Rough figures, taken from calculations and perturbed at random

## alpha-quartz SiO<sub>2</sub> (P3<sub>2</sub>21, trigonal), B–Ge complex (B<sub>Si</sub>–Ge<sub>Si</sub>)
approximate HSE06 hybrid DFT results
transition level below conduction band (+1/0): 7.73 eV

## baddeleyite-type HfO<sub>2</sub>, In–La complex (In<sub>Hf</sub>–La<sub>Hf</sub>)
approximate HSE06 hybrid DFT results
remark: the host may rearrange around In_Hf–La_Hf(0)
transition level below conduction band (0/-2): 3.99 eV

## diamond-cubic Ge (Fd-3m), Ga on Ge's site next to interstitial F
approximate HSE06 hybrid DFT results
transition level below conduction band (0/-2): 0.53 eV

## Si, Ge–Si complex (Ge<sub>Si</sub>–Si<sub>i</sub>)
approximate HSE06 hybrid DFT results
transition level below conduction band (0/-1): 0.09 eV

## AlN, C–Zr complex (C<sub>N</sub>–Zr<sub>Al</sub>)
approximate HSE06 hybrid DFT results
remark: C_N–Zr_Al(+4) may not be converged
transition level below conduction band (+4/+3): 5.95 eV